{"compound": "Mg3BeO4", "space_group": "P-43m, No. 215", "system": "O self-interstitial, growth conditions most conducive to defect formation", "method": "ML-r2SCAN+rVV10 with HSE06 band edges", "remark": "further charges may be stable", "ΔEf(q = +1) with the Fermi energy at the VBM [eV]": 1.47}
{"compound": "Cu2MoS4", "space_group": "P-42m", "system": "F on S's site, in the growth that favours it most", "method": "ML-r2SCAN+rVV10 with HSE06 band edges", "remark": "further charges may be stable", "ΔEf(q = +1) with the Fermi energy at the VBM [eV]": 0.62}